Machine-learned estimates follow: all values approximate what the named method would give, and none is a calculation or measurement. Some random noise has been added.

For the S interstitial located at the Ge(110)/C49-TiSi2 (C49) boundary (remark: an idealized interface), the segregation energy per dopant atom expected from estimated r2SCAN is about -2.4 eV.
Property: segregation energy (minimum dopant energy over interface sites minus its energy within the semiconductor); system: substitutional As on the Si site sitting between the Ca5Ge3 film and the Si(001) surface (remark: an idealized interface); estimated r2SCAN value: -1.2 eV.
For the In_Si substitutional defect sitting between the CuTe film and the Si(110) surface (remark: an idealized interface), the best-site segregation energy expected from estimated r2SCAN is about -1.8 eV.
For the Er (hcp)/Si(001) heterointerface hosting substitutional C on the Si site (remark: an idealized interface), the bulk-to-interface segregation energy at the estimated r2SCAN level of theory is about -1.3 eV.
Estimated r2SCAN predicts the segregation energy per dopant atom for the H_i defect located at the SiGe(001)/amorphous SrO boundary (remark: an idealized interface; a learned potential made the glass) to be about -0.8 eV.
The table lists the estimated r2SCAN energy of segregation (dopant at the optimal interface site minus dopant in the semiconductor) for amorphous Ta0.9Nb0.1O2.5 on Si(001) with substitutional B at the interface (remark: an idealized interface; a learned potential made the glass) as about -0.4 eV.
Checked the estimated r2SCAN best-site segregation energy for a single Pd interstitial at the interface that Ge(001) forms with Tl (remark: an idealized interface) and got -1.35 eV.
Entry for a single Sc interstitial at the buried interface of ScPt-covered Si(111) (remark: an idealized interface): estimated r2SCAN interfacial segregation energy (energy at the preferred interface site, taking the semiconductor interior as zero) = about -2.24 eV.
Note that the estimated r2SCAN energy of segregation (dopant at the optimal interface site minus dopant in the semiconductor) for the ScRu/Si(001) interface with Mo at an interstitial site (remark: an idealized interface) is about -2.1 eV.
The short answer is that the estimated r2SCAN interfacial segregation energy for the K (bcc)/Si(001) interface with Ru at an interstitial site (remark: an idealized interface) is about -0.9 eV.
In this work, the energy of segregation (dopant at the optimal interface site minus dopant in the semiconductor) for an interface between AuAl2 (fluorite type) and Si(001) containing substitutional As on the Si site (remark: an idealized interface) at the estimated r2SCAN level is -0.9 eV.
Question: For substitutional In on the Si site sitting between the amorphous SrO film and the SiGe(001) surface (remark: an idealized interface; a learned potential made the glass), what is the segregation energy in estimated r2SCAN? Answer: -0.7 eV.
Our estimated r2SCAN estimate of the segregation energy per atom (most stable interface position minus a position inside the semiconductor) for one Mo atom in an interstitial position placed at the Be (hcp)-on-Ge(111) interface (remark: an idealized interface) is about -0.9 eV.
